Machine-learning estimates for known or invented materials (not first-principles results).

* Zn0.4375Cd0.5625Se/GaAs0.5625Sb0.4375 on GaSb(001): ML-HSE06 with spin–orbit coupling (remark: this method failed a lab check) valence band offset ΔEv (positive if lower in the second layer) -1.2 eV
* CH₃LaO₇Se in P4₃, No. 78: ML-HSE estimated Eg 6.1 eV
* largely disordered CaSr on amorphous HfO2: ML-r²SCAN (remark: a learned potential made the glass; this method failed a lab check) Φm,eff 3.2 eV
* Ca3MgTe4 in P4/mmm: ML-HSE estimated Eg 2.2 eV
* ErYCu₂O₂Se₂ in P4mm, No. 99: ML-r²SCAN formation enthalpy -2.2 eV/atom
* yttrium(III) sulfide in P1̄, No. 2, 300 K: ML-r2SCAN+rVV10 isotopically pure lattice thermal conductivity 4 W/(m K)
* amorphous Hf75Zr16Cu9 oxide: ML-r²SCAN (remark: a learned potential made the glass) εs 20
* BaCaSi (barium calcium silicide) in Pnma, No. 62, P_{Si} defect: ML-HSE (remark: further charges may be stable) charge-state transition level (0/+) referenced to the VBM 0.6 eV
* ErPt₂Si₂ (erbium platinum silicide) in P4/nmm, No. 129: ML-r²SCAN (remark: 4f levels left out) estimated Eg 0.0 eV
* (010) Tl₂Ba₂GeSe₅ surface in P1̄, No. 2: ML-r2SCAN+rVV10 valence band maximum below the vacuum level 4.8 eV
* MgGe2Se5 in C2/m, Co on Ge's site, in the growth that favours it most: ML-r2SCAN with HSE06 band edges (remark: further charges may be stable) defect formation energy at mid-gap 1.2 eV
* CoTa2O6 in Pbcn, neutral O vacancy, O-rich: ML-r2SCAN+U E_f 6.2 eV
* (210) intermetallic MgGaPdSn surface in F4̄3m, No. 216: ML-r²SCAN WF 4.1 eV
* Na₃Cu₃As₂ (sodium copper arsenide) in R3̄m, No. 166, (011̄2)-oriented surface: ML-r2SCAN+rVV10 surface energy σ 0.6 J/m2
* NiB(010) (Cmcm)/AlInP₂(100) (P4̄m2) [zincblende (110)] Schottky contact: ML-r2SCAN+rVV10 with HSE06 band edges (remark: this method failed a lab check) Schottky barrier height for electrons 1.1 eV
* Cu(111) (Fm3̄m)/RuSe₂(100) (Pa3̄) interface: ML-r2SCAN+rVV10 (remark: this method failed a lab check) separation work 1.8 J/m2